Surrogate-model predictions for possibly hypothetical materials (not calculations):

ML-HSE06 gives amorphous Si50Al28Y22 oxynitride with 6% N (remark: a learned potential made the glass) an estimated band gap (tail states included) of 5.1 eV.
ML-r2SCAN gives LaPd deposited on amorphous Al2O3, with 2 O/nm² at the interface (remark: a learned potential made the glass) an unrelaxed work of adhesion of 2.8 J m-2.
ML-r2SCAN gives the (1 1 0) surface of ordered Hf0.75Ti0.25Zn in P4/mmm a surface energy σ of 2.0 J m-2.
ML-r2SCAN gives a-Ta0.55Al0.32Si0.13O2.115 (remark: a learned potential made the glass) an energy of formation of -3.0 eV per atom.
ML-r²SCAN+rVV10 with HSE06 band edges gives a Ca (111) coating on SiO2 (110) (rutile structure) an Ec − EF at the interface of 2.7 eV.
ML-r2SCAN predicts that ZnS (001) with a ZrNi2Ga overlayer has an areal energy density of the interface of -0.1 J m-2.
ML-HSE06 with spin–orbit coupling gives the junction between GaP1−xSbx (x = 0.6875) and InP, strained to In0.1875Ga0.8125P (001) (remark: this method failed a lab check) a conduction band lineup (InP measured from GaP0.3125Sb0.6875) of -0.2 eV.
ML-r2SCAN predicts that 4H-SiC (0001) with a Ni2Ge overlayer has an areal energy density of the interface of 1.5 J m-2.
ML-r²SCAN+rVV10 with HSE06 band edges gives the PdTe2/single-layer MoSSe (Se side down) junction (remark: this method failed a lab check) an Ec − EF at the interface of 1.1 eV.
ML-HSE06 on a learned potential's paths predicts that Li migration by the vacancy mechanism in LiP3O8 in C2/c (charge: 1, path: the easiest) has a diffusion barrier of 1.1 eV.
ML-r2SCAN gives CuGePSe in Pca2_1 an E_f of -0.2 eV per atom.
ML-r²SCAN with hybrid band edges predicts that amorphous Ta0.6Ga0.4O2.1/Si3Ge (remark: a learned potential made the glass; this method failed a lab check) has a conduction-band offset ΔEc (Ta0.6Ga0.4O2.1 minus Si3Ge) of 1.0 eV.
ML-r²SCAN+rVV10 predicts that a Ni (111) coating on B-terminated MgB2 (10−14) (aluminium diboride type) (remark: this method failed a lab check) has a W_sep of 3.2 J m-2.
ML-r²SCAN+rVV10 with HSE06 band edges gives a CuAlTe2 (001) (I-42d)/KF (100) (Fm-3m) junction a valence band lineup (CuAlTe2 measured from KF) of 1.7 eV.
ML-HSE06 gives the (0001) surface of NiMnLi2Na2O12 in R-3 (from the bulk band edges) an IP of 6.2 eV.
ML-B3LYP gives InY2N3 in C2/m (remark: without LO-TO splitting) a highest-frequency Γ mode without LO–TO splitting of 580 1/cm.
ML-r²SCAN+U predicts that Co4CdBeO8 in R3 has a shear modulus of 90 GPa.
ML-r2SCAN gives crystalline Mo3YN4 deposited on amorphous HfO2 (remark: a learned potential made the glass) an unrelaxed work of adhesion of 2.4 J m-2.
ML-r²SCAN+rVV10 with HSE06 band edges gives a Cu-site vacancy in SnAlCuSe4 in I-4 (remark: further charges may be stable) a transition level ε(−/0) measured from the VBM of 0.1 eV.
ML-r2SCAN predicts that MnV13B2C3 in Pnma has a shear modulus of 135 GPa.
ML-r2SCAN predicts that amorphous Ni8Ti92 alloy (remark: a learned potential made the glass; the modulus is about 15% above a fully relaxed glass's) has a Young's modulus E of 88 GPa.
ML-r2SCAN predicts that amorphous Si59B31Al10 oxynitride with 64% N (remark: a learned potential made the glass) has a static relative permittivity εr of 6.5.
ML-r²SCAN+rVV10 gives HgPrLaS4 in P-1 (remark: 4f levels left out) an estimated Eg of 1.9 eV.
ML-r²SCAN+rVV10 predicts that the BaSi2O5 (100) (Pnma)/ScAl3N4 (010) (Cm) [wurtzite (11-20)] interface (remark: this method failed a lab check) has a W_sep of 0.8 J m-2.
ML-r2SCAN gives Ca4Mo2Au in R-3m an E_f of 0.0 eV per atom.
ML-r²SCAN+rVV10 with HSE06 band edges gives HfTe2 (0001) (P-3m1) on an AlF3 (01-12) (R-3c) substrate (remark: this method failed a lab check) an Ec − EF at the interface of 2.0 eV.
ML-r²SCAN+rVV10 gives SnScCsBr6 in P312 an effective hole mass of 12 m0.
an ML model of the study of a defect (r²SCAN, against HSE06's band edges, with one trapped carrier's self-interaction removed) gives Ga replacing Sn in ordered Sn0.875Ge0.125O2 in Immm (remark: further charges may be stable) a defect formation energy (DFE) with EF at the center of the band gap, under defect-favoring growth conditions of 1.4 eV.
ML-r²SCAN+rVV10 gives bilayer Ca3Cu2O4I2 (remark: this method failed a lab check) a work of separation W_sep of 0.28 J m-2.
ML-r2SCAN gives OsTa8Gd7O16 in R3m an incompressibility of 182 GPa.
ML-r²SCAN with HSE06 band edges predicts that Cl on O's site in SrZn2O3 in Immm (in the growth that favours it most) (remark: further charges may be stable) has a formation energy with the Fermi level at midgap of 1.4 eV.
ML-r2SCAN predicts that the (1 0 1) surface of CdAg2SiO4 in Pm has a surface energy σ of 0.6 J m-2.